Surrogate-model predictions

At the ML-estimated r2SCAN+rVV10 level, Cmcm Pd3S(001)/P63/mmc Mo2GaC(0001) shows a work of separation W_sep of 3.61 J/m^2.
At the ML-estimated r2SCAN+rVV10 level, Fm-3m ZrN(100)/P4/mcc NbTe4(110) shows a work of separation W_sep of 1.01 J/m^2.